# Learned estimates of DFT results (not simulated directly)

According to ML-DFT (r2SCAN), glassy La₀.₈₂W₀.₁Zr₀.₀₈Ox (remark: a learned potential made the glass) has a zero-frequency dielectric constant of 25.
According to ML-DFT (r2SCAN), amorphous As41Ge8P3Se48 (remark: a learned potential made the glass) has a zero-frequency dielectric constant of 11.
At the ML-DFT (r2SCAN) level, glassy Hf₀.₆₄Si₀.₃Sr₀.₀₆Ox (remark: a learned potential made the glass) shows a zero-frequency dielectric constant of 13.
According to ML-DFT (r2SCAN), amorphous Ti45Zr26Nb19Si10 oxide (remark: a learned potential made the glass) has a zero-frequency dielectric constant of 23.
According to ML-DFT (r2SCAN), amorphous Hf49Na37Zn14 oxide (remark: a learned potential made the glass) has a zero-frequency dielectric constant of 14.
According to ML-DFT (r2SCAN), glassy hafnium yttrium oxynitride (Hf₀.₆₁Y₀.₃₉O₀.₇₇₅N₀.₆₈₇) (remark: a learned potential made the glass) has a zero-frequency dielectric constant of 23.
According to ML-DFT (r2SCAN), glassy Hf₀.₆₈Al₀.₂₇Lu₀.₀₅Ox (remark: a learned potential made the glass) has a zero-frequency dielectric constant of 16.
At the ML-DFT (r2SCAN) level, glassy Zr₀.₄₃Ga₀.₂₆Si₀.₂₅Hf₀.₀₆Ox (remark: a learned potential made the glass) shows a zero-frequency dielectric constant of 14.
At the ML-DFT (r2SCAN) level, amorphous Ge51In17Te32 (remark: a learned potential made the glass) shows a zero-frequency dielectric constant of 29.
According to ML-DFT (r2SCAN), amorphous Ni72Ir28 oxide (remark: a learned potential made the glass) has a zero-frequency dielectric constant of 14.
According to ML-DFT (r2SCAN), amorphous Al54Cr26Ta20 oxide (remark: a learned potential made the glass) has a zero-frequency dielectric constant of 12.
At the ML-DFT (r2SCAN) level, glassy Ta₀.₆₇Ti₀.₁₆Ba₀.₀₉Zr₀.₀₈Ox (remark: a learned potential made the glass) shows a zero-frequency dielectric constant of 20.
According to ML-DFT (r2SCAN), glassy Zr₀.₅₃S₀.₂₅Ga₀.₂₂ (remark: a learned potential made the glass) has a zero-frequency dielectric constant of 18.
At the ML-DFT (r2SCAN) level, glassy Hf₀.₇₁Ta₀.₂₂Zr₀.₀₇Ox (remark: a learned potential made the glass) shows a zero-frequency dielectric constant of 20.
According to ML-DFT (r2SCAN), glassy H₀.₃Ni₀.₂₉N₀.₂₇Ta₀.₁₄ (ρ = 1.856 g/cm³) (remark: a learned potential made the glass) has a zero-frequency dielectric constant of 13.
According to ML-DFT (r2SCAN), amorphous Ta36Ge31Ba33 (remark: a learned potential made the glass) has a zero-frequency dielectric constant of 16.